- melt-quenched amorphous Al₀.₅₅Sc₀.₂₅Si₀.₂OxNy (N/(N+O) = 0.23): ML-r²SCAN with HSE06's shift (remark: a learned potential made the glass; this method failed a lab check) estimated Tauc gap 4.8 eV
- melt-quenched amorphous Si₀.₄₇Sr₀.₃₈Al₀.₁₅OxNy (N/(N+O) = 0.19): ML-r²SCAN with HSE06's shift (remark: a learned potential made the glass; this method failed a lab check) estimated Tauc gap 5.1 eV
- melt-quenched amorphous Si₀.₇₄Ti₀.₂₆O₂: ML-r²SCAN with HSE06's shift (remark: a learned potential made the glass; this method failed a lab check) estimated Tauc gap 4.9 eV
- amorphous Nb39Si35Ta26 oxide: ML-r²SCAN with HSE06's shift (remark: a learned potential made the glass; this method failed a lab check) estimated Tauc gap 4.5 eV
- melt-quenched amorphous Ta₂O₅-BaO-SiO₂-ZrO₂ (20 mol% BaO, 18.5 mol% SiO₂ and 7.7 mol% ZrO₂, balance Ta₂O₅): ML-r²SCAN with HSE06's shift (remark: a learned potential made the glass; this method failed a lab check) estimated Tauc gap 4.8 eV
- amorphous Hf81Ti19 oxide: ML-r²SCAN with HSE06's shift (remark: a learned potential made the glass; this method failed a lab check) estimated Tauc gap 4.3 eV
- melt-quenched amorphous Ta₂O₅-SnO₂ (34.7 mol% SnO₂, balance Ta₂O₅): ML-r²SCAN with HSE06's shift (remark: a learned potential made the glass; this method failed a lab check) estimated Tauc gap 4.5 eV
- melt-quenched amorphous ZrO₂-La₂O₃-HfO₂ (24.4 mol% HfO₂ and 16.3 mol% La₂O₃, balance ZrO₂): ML-r²SCAN with HSE06's shift (remark: a learned potential made the glass; this method failed a lab check) estimated Tauc gap 5.2 eV